Surrogate-model predictions

- corundum (Al2O3), complex of arsenic on the aluminum site and chlorine on the oxygen site: ML-HSE06 binding energy (neutral pair from neutral constituents, energy released on pairing) 3.19 eV
- 4H-SiC in P6_3mc, complex of phosphorus on the silicon site and an iron interstitial: ML-predicted HSE06 binding energy (Fermi level at the valence band maximum, energy released on pairing) -0.86 eV
- ZrO2 in P42/nmc, B migration by the interstitial mechanism, tetragonal, charge -1: ML-estimated r2SCAN migration barrier 1.58 eV
- zinc-blende AlAs in F-43m, complex of manganese on the aluminum site and phosphorus on the aluminum site: surrogate HSE06 binding energy (Mn_Al^{0} + P_Al^{2+} ⇌ (Mn_Al-P_Al)^{2+}, energy released on pairing) 0.22 eV
- bixbyite In2O3, complex of a copper interstitial and an oxygen self-interstitial: estimated HSE06 binding energy (Fermi level at the conduction band minimum, energy released on pairing) 1.35 eV
- Si in Fd-3m, As migration by the vacancy mechanism, diamond-cubic, on Si's site, paired with a vacancy of Si, charge +1: ML-predicted r2SCAN migration barrier 1.18 eV
- zinc-blende GaAs in F-43m, complex of lanthanum on the gallium site and oxygen on the arsenic site: ML-estimated HSE06 (remark: shallow levels aren't counted) (1+/1-) transition level above the valence band 0.89 eV
- sphalerite ZnTe, complex of aluminum on the zinc site and a zinc self-interstitial: surrogate HSE06 binding energy (Al_Zn^{1+} + Zn_i^{2+} ⇌ (Al_Zn-Zn_i)^{3+}, energy released on pairing) -0.64 eV
- wurtzite AlN in P63mc, Se on N's site next to Y on Al's site: surrogate HSE06 binding energy (Se_N^{0} + Y_Al^{0} ⇌ (Se_N-Y_Al)^{0}, energy released on pairing) 0.27 eV
- baddeleyite-type HfO2, complex of arsenic on the oxygen site and a hydrogen interstitial: ML-estimated HSE06 (remark: shallow levels aren't counted) (8+/6+) transition level below the conduction band 5.06 eV
- zinc-blende BAs, interstitial rhenium diffusion, q=+2: surrogate r2SCAN migration barrier 2.41 eV
- hexagonal La2O3 in P-3m1, complex of zirconium on the lanthanum site and a vanadium interstitial: ML-predicted HSE06 binding energy (Zr_La^{1+} + vanadium_i^{3+} ⇌ (Zr_La-vanadium_i)^{4+}, energy released on pairing) 0.38 eV
- hafnon (HfSiO4), complex of aluminum on the silicon site and sodium on the silicon site: ML-predicted HSE06 (remark: shallow levels aren't counted) (0/1-) acceptor level above the valence band 1.49 eV
- B4 ZnO, complex of antimony on the zinc site and a chlorine interstitial: ML-HSE06 binding energy (neutral pair from neutral constituents, energy released on pairing) -0.11 eV
- InGaZnO4 in P2/m, complex of magnesium on the indium site and phosphorus on the zinc site, ordered alloy: estimated HSE06 (remark: shallow levels aren't counted) (2+/0) transition level below the conduction band 0.38 eV
- rutile SnO2 in P42/mnm, Ca on Sn's site next to Sb on Sn's site: ML-predicted HSE06 (remark: shallow levels aren't counted) (1+/0) donor level above the valence band 0.49 eV
- Ag in Fm-3m, In migration by the vacancy mechanism, fcc, on Ag's site, paired with a vacancy of Ag: ML-estimated r2SCAN migration barrier 0.68 eV
- sinoite (Si2N2O), complex of lanthanum on the silicon site and an oxygen antisite on the nitrogen site: estimated HSE06 binding energy (La_Si^{0} + O_N^{1+} ⇌ (La_Si-O_N)^{1+}, energy released on pairing) 1.56 eV
- ZrSiO4 in I41/amd, Al on Zr's site next to Be on Si's site: surrogate HSE06 binding energy (Al_Zr^{0} + Be_Si^{1+} ⇌ (Al_Zr-Be_Si)^{1+}, energy released on pairing) 1.17 eV
- alpha-quartz SiO2, complex of zinc on the silicon site and a silicon self-interstitial: ML-estimated HSE06 binding energy (Zn_Si^{2-} + Si_i^{0} ⇌ (Zn_Si-Si_i)^{2-}, energy released on pairing) 1.3 eV
- rutile TiO2 in P4_2/mnm, complex of niobium on the titanium site and a cobalt interstitial: ML-predicted HSE06 binding energy (Nb_Ti^{0} + Co_i^{0} ⇌ (Nb_Ti-Co_i)^{0}, energy released on pairing) 0.17 eV
- HfZrO4 in Pc, complex of lutetium on the hafnium site and a copper interstitial, ordered alloy: ML-estimated HSE06 binding energy (Lu_Hf^{1-} + Cu_i^{1+} ⇌ (Lu_Hf-Cu_i)^{0}, energy released on pairing) 0.26 eV
- fluorite CaF2, complex of germanium on the calcium site and sodium on the calcium site: ML-HSE06 binding energy (Ge_Ca^{2+} + Na_Ca^{1-} ⇌ (Ge_Ca-Na_Ca)^{1+}, energy released on pairing) 1 eV
- 2H-WSe2, complex of niobium on the tungsten site and zinc on the tungsten site: surrogate HSE06 binding energy (Fermi level in the middle of the gap, energy released on pairing) -0.29 eV
- β-Ga2O3 in C2/m, Fe on Ga's site next to Re on Ga's site: ML-HSE06 binding energy (Fe_Ga^{0} + Re_Ga^{1+} ⇌ (Fe_Ga-Re_Ga)^{1+}, energy released on pairing) 0.13 eV
- rhombohedral YOF, interstitial sulfur diffusion, q=+2: surrogate r2SCAN migration barrier 1.56 eV
- cubic InP in F-43m, complex of gallium on the indium site and a hydrogen interstitial: ML-estimated HSE06 (remark: shallow levels aren't counted) (1+/1-) transition level above the valence band 1.33 eV
- cubic Y2O3 in Ia-3, I on O's site next to a vacancy of Y: estimated HSE06 (remark: shallow levels aren't counted) (2-/3-) triple acceptor level above the valence band 5.61 eV
- rhombohedral LaAlO3, complex of beryllium on the aluminum site and zinc on the aluminum site: estimated HSE06 binding energy (Be_Al^{1-} + Zn_Al^{1-} ⇌ (Be_Al-Zn_Al)^{2-}, energy released on pairing) -0.07 eV
- wurtzite GaN, complex of bromine on the nitrogen site and lithium on the gallium site: ML-HSE06 (remark: shallow levels aren't counted) (2+/1+) double donor level above the valence band 0.09 eV
- β-Si3N4 in P63/m, Se on N's site next to a vacancy of N: ML-HSE06 binding energy (Se_N^{1+} + Va_N^{1+} ⇌ (Se_N-Va_N)^{2+}, energy released on pairing) -0.1 eV